Estimated by a model fitted to DFT

Formula	Theory	Remark	W_sep [J/m²]
cubic YRh₂(111) on top of cubic TbHg(110)	ML-estimated r2SCAN+rVV10	-	2.97
hexagonal TiB₂(0001) on top of orthorhombic ScAlN₂(010) [wurtzite (10-10)]	ML-estimated r2SCAN+rVV10	this method failed a lab check: work of separation	2.71
P63/mmc Ta3AlC2(0001) on F-43m CdTe(100)	ML-estimated r2SCAN+rVV10	this method failed a lab check: work of separation	2.09
cubic TbHg(111) on top of cubic CdTe(110)	ML-estimated r2SCAN+rVV10	this method failed a lab check: work of separation	1.7
monoclinic CaGa₄O₇(201̄) on top of hexagonal BaAl₂O₄(0001)	ML-estimated r2SCAN+rVV10	-	2.02
F-43m CdTe(110) on Fd-3m Ag2MoO4(110)	ML-estimated r2SCAN+rVV10	-	0.66
CuPd(110) on YF3(111) (β-YF3 structure)	ML-estimated r2SCAN+rVV10	this method failed a lab check: a work of adhesion's change between two substrates	0.59
Pd(001)–Na₂O(110) (antifluorite type) interface	ML-estimated r2SCAN+rVV10	this method failed a lab check: a work of adhesion's change between two substrates	1.48
cubic Al(100) on top of cubic NiAl(111)	ML-estimated r2SCAN+rVV10	-	3.46
Cmce Ga(001) on R-3m Bi2Te3(0001)	ML-estimated r2SCAN+rVV10	this method failed a lab check: work of separation	0.5
Pt₃Sn(111)–ZrO₂(001) (baddeleyite structure) interface	ML-estimated r2SCAN+rVV10	this method failed a lab check: a work of adhesion's change between two substrates	1.16
tetragonal TaP(001) on top of hexagonal Ti₂InN(101̄0)	ML-estimated r2SCAN+rVV10	-	2.62
tetragonal Sr₂TiO₄(001) on top of orthorhombic La₃TaO₇(001)	ML-estimated r2SCAN+rVV10	-	1.68
TiAl(101) on MoO2(100) (tugarinovite structure)	ML-estimated r2SCAN+rVV10	this method has passed no lab check, and failed one on pairs that react	2.8
cubic NaCl(100) on top of rhombohedral RbLaSe₂(0001)	ML-estimated r2SCAN+rVV10	-	0.16
cubic ScRh₃(110) on top of tetragonal TiH₂(112)	ML-estimated r2SCAN+rVV10	-	3.59
Os(0001)–Ru-ended RuSi(111) (caesium chloride type) interface	ML-estimated r2SCAN+rVV10	this method has passed no lab check, and failed one on pairs that react	4.3
P63/mmc Ru(10-11) on P6/mmm AlB2(10-11)	ML-estimated r2SCAN+rVV10	-	4.24
Pm-3m HoHg(100) on P63/mmc Mg(0001)	ML-estimated r2SCAN+rVV10	-	1.72
F-43m BAs(110) on P42/mnm SnO2(101)	ML-estimated r2SCAN+rVV10	-	2.48
hexagonal Tm(0001) on top of orthorhombic BaGeO₃(001)	ML-estimated r2SCAN+rVV10	this method failed a lab check: work of separation	1.54
P-6m2 WN(10-12) on P-6m2 MoC(10-10)	ML-estimated r2SCAN+rVV10	-	6.87
Fm-3m HfO2(111) on Fm-3m Rb2Te(110)	ML-estimated r2SCAN+rVV10	-	0.53
hexagonal AlTi₄N₃(0001) on top of cubic K(100)	ML-estimated r2SCAN+rVV10	-	1.05
cubic Ti₃AlN(110) on top of HfO₂(110) (Pca2₁)	ML-estimated r2SCAN+rVV10	this method failed a lab check: work of separation	2.91
P63/mmc K3P(0001) on Fd-3m MgAl2O4(111)	ML-estimated r2SCAN+rVV10	-	2.08
cubic V₃Sb(100) on top of orthorhombic Pd₇Se₄(010)	ML-estimated r2SCAN+rVV10	-	3.44
cubic LaZn(110) on top of cubic YH₂(111)	ML-estimated r2SCAN+rVV10	-	1.28
cubic Rh(110) on top of monoclinic TaS₃(102̄)	ML-estimated r2SCAN+rVV10	-	2.16
cubic YPd₃(100) on top of cubic NaBr(100)	ML-estimated r2SCAN+rVV10	this method failed a lab check: work of separation	0.91
Pmmn Cu3Sn(100) on P63/mmc WSe2(0001)	ML-estimated r2SCAN+rVV10	this method failed a lab check: work of separation	0.55
cubic TbTe(100) on top of cubic Nb₃Al₂C(100)	ML-estimated r2SCAN+rVV10	-	1.71